Q: What does ML-r2SCAN+U give for Sr2PuO5(OH) [P1]?
A: The estimated Eg (direct) is 2.0 eV.